Calculated results with some random noise added

approximate HSE06 run on monoclinic HfO2, Sr-on-Hf substitution immediately neighbouring Sc substituting for Hf finished: complex binding energy for total charge -3 = -0.15 eV